Estimated by a model fitted to DFT

Formula, Method, Remark, Work of separation [J/m²]
cubic Cu3Au (111) on top of cubic YbHg (110), ML-predicted r2SCAN+rVV10, -, 2.5
molybdenum disilicide-type MoSi2 (101)/Sn (100) interface, ML-predicted r2SCAN+rVV10, "this method has passed no lab check, and failed one on pairs that react", 1.7
orthorhombic Ru2Si (001) on top of face-centered cubic Rh (100), ML-predicted r2SCAN+rVV10, -, 4.8
grossite CaAl4O7 (100) on top of α-B6O (10-11), ML-predicted r2SCAN+rVV10, -, 2
FeSi-type PdGa (111) on top of hexagonal ScAl3C3 (0001), ML-predicted r2SCAN+rVV10, this method failed a lab check: work of separation, 3.1
F-43m BeSe(110) on Pnma Ca2GeO4(010), ML-predicted r2SCAN+rVV10, -, 1.5
P63/mmc Zr3Al3C5(0001) on P6/mmm BaAg5(10-10), ML-predicted r2SCAN+rVV10, -, 2
hexagonal TaSi2 (0001) on top of γ-Ni (111), ML-predicted r2SCAN+rVV10, -, 4.7
cubic ZnTe (110) on top of orthorhombic LaYO3 (100), ML-predicted r2SCAN+rVV10, -, 1.2
orthorhombic NiSi (011) on top of D0a Cu3Al (001), ML-predicted r2SCAN+rVV10, -, 2.8
NaCl-type KI (100) on top of tetragonal BaTiO3 (100), ML-predicted r2SCAN+rVV10, -, 0.4
I4/mcm Hf2Si(001) on P4/mmm NbRu(101), ML-predicted r2SCAN+rVV10, -, 4.3
tetragonal TiSb2 (101) on top of 3C-Ag (100), ML-predicted r2SCAN+rVV10, -, 1.6
cubic LaRh2 (110) on top of cubic LuS (100), ML-predicted r2SCAN+rVV10, -, 2.7
tetragonal Fe2B (211) on top of tetragonal ZnGeP2 (110), ML-predicted r2SCAN+rVV10, this method failed a lab check: work of separation, 2.4
P63mc Ru7B3(10-10) on Fm-3m LaTe(100), ML-predicted r2SCAN+rVV10, -, 2.8
rhombohedral Bi3Se4 (0001) on top of hexagonal Pm (0001), ML-predicted r2SCAN+rVV10, -, 2.7
cubic RhSi (111) on top of ε-GaSe (0001), ML-predicted r2SCAN+rVV10, this method failed a lab check: work of separation, 1.3
orthorhombic Ru2Si (100) on top of cubic SrTiO3 (110), ML-predicted r2SCAN+rVV10, this method failed a lab check: work of separation, 1.6
face-centered cubic Al (111) on top of hexagonal La (0001), ML-predicted r2SCAN+rVV10, -, 2.2
AlB2-type ThNi2 (0001) on top of body-centered cubic Nb (111), ML-predicted r2SCAN+rVV10, -, 4.2
cubic ScSb (100) on top of tetragonal MnIr (110), ML-predicted r2SCAN+rVV10, -, 2.8
hexagonal AuSn (0001) on top of rhombohedral AgScO2 (01-12), ML-predicted r2SCAN+rVV10, this method failed a lab check: work of separation, 0.7
AlB2-type YbSi2 (10-11) on top of face-centered cubic Pt (110), ML-predicted r2SCAN+rVV10, -, 4.7
I4/mmm NbPd3(101) on Pnma LaCrO3(110), ML-predicted r2SCAN+rVV10, this method failed a lab check: work of separation, 2.8
tetragonal CuAu (101) on top of trigonal Sc2C (10-10), ML-predicted r2SCAN+rVV10, -, 2.6
trigonal Se (10-10) on top of rhombohedral RbHoSe2 (10-11), ML-predicted r2SCAN+rVV10, -, 0.4
P6/mmm YCu5(11-21) on R-3m RbTbSe2(0001), ML-predicted r2SCAN+rVV10, this method failed a lab check: work of separation, 0.5
monoclinic Pt6Si5 (001) on top of α-Ti2Se (110), ML-predicted r2SCAN+rVV10, -, 3.7
orthorhombic Cu3Sn (021) on top of body-centered cubic W (100), ML-predicted r2SCAN+rVV10, -, 3.8
orthorhombic Y3TaO7 (100) on top of cubic InAs (110), ML-predicted r2SCAN+rVV10, -, 0.7
Au(111) on TiC(001) (rock salt structure), ML-predicted r2SCAN+rVV10, "this method has passed no lab check, and failed one on pairs that react", 1.8